Estimated by a model fitted to DFT

[ML-estimated HSE06] beta-Si3N4 (#176), pair made of a Ti-on-Si substitution and a Sb-on-Si substitution: E_bind for Sb_{Si}⁻ + Ti_{Si}²⁻ -> (Sb_{Si}-Ti_{Si})³⁻ (energy cost of separating the pair) = -0.32 eV
[surrogate r2SCAN] ordered zinc-blende Si0.5Ge0.5, migration of the La interstitial, 3+ charge state: migration barrier = 1.62 eV